# Machine-learning estimates for known or invented materials (not first-principles results)

Formula  Symmetry  Case  Theory  Formation energy [eV]
CoRh3  P-6m2, no. 187  neutral Va_Rh center, Rh-rich  ML-r2SCAN meta-GGA  1.6
AuPaSe4  I4/mcm, no. 140  neutral Va_Se center, Se-rich  ML-r2SCAN meta-GGA  1.0
SrPdCuSi2  I-4m2  neutral Si vacancy, Si-rich  ML-r2SCAN meta-GGA  1.8
ZnAs  P4/nmm  neutral As vacancy, As-rich  ML-r²SCAN+rVV10  1.2
Mn2VGe  F-43m, no. 216  neutral Va_Mn center, Mn-rich  ML-r2SCAN meta-GGA  0.2
NaAs  P21/c  neutral Na vacancy, Na-rich  ML-r2SCAN meta-GGA  1.7
SrRh6  Pm-3m  neutral Rh vacancy, Rh-rich  ML-r2SCAN meta-GGA  0.7
ZnSc2GeN4  P2221  neutral Zn vacancy, Zn-rich  ML-r2SCAN meta-GGA  4.4
Mn10H46C10SNO8  Cm, no. 8  neutral Va_H center, H-rich  ML-r2SCAN meta-GGA  0.4
Zr(CO3)2  Amm2  neutral O vacancy, O-rich  ML-HSE06 hybrid DFT  3.9
LuCo2B2  I4/mmm  neutral Lu vacancy, Lu-rich  ML-r2SCAN meta-GGA  4.8
Be3CoSe4  I-42m, no. 121  neutral Va_Be center, Be-rich  ML-r2SCAN meta-GGA  3.3